Formula & Space group & Case & Method & Surface energy [J/m²] \\
\hline
Al2SeF4 & Fmmm & (111) surface & ML-r2SCAN+rVV10 & 0.7 \\
(105) tetragonal LuPt$_{2}$Si$_{2}$ surface & #139 & - & ML-r²SCAN & 1.4 \\
V2PtSi3 & Amm2 & (115) surface & ML-r²SCAN & 1.8 \\
(10$\bar{1}$2) hexagonal W$_{2}$MoSe$_{6}$ surface & #193 & - & ML-r2SCAN+rVV10 & 1.1 \\
(100) monoclinic DyBi$_{3}$S$_{6}$ surface & #11 & - & ML-r2SCAN+rVV10 & 0.4 \\
(112) tetragonal Ba$_{4}$InSc$_{5}$WO$_{16}$ surface & #119 & - & ML-r²SCAN & 1.2 \\
(100) tetragonal Pd$_{2}$PtIn surface & #123 & - & ML-r²SCAN & 1.6 \\
(10$\bar{1}$) monoclinic BaCu$_{3}$Zn surface & #11 & - & ML-GGA-PBEsol & 0.8 \\
(10$\bar{1}$7) rhombohedral Ag$_{6}$NpF$_{12}$ surface & #148 & - & ML-r²SCAN & 0.2 \\
(331) cubic MnHfCu$_{4}$ surface & #216 & - & ML-r²SCAN & 2.0 \\
(211) cubic PtCd surface & #227 & - & ML-r²SCAN & 1.3 \\
(10$\bar{1}$2) hexagonal AlSc$_{6}$O$_{3}$ surface & #194 & - & ML-r²SCAN & 1.3 \\